Properties predicted by machine learning for possibly hypothetical materials

We ran ML-DFT-r2SCAN on RhPdSrAg (Immm) and found that its L* (CIELAB colour) is 78.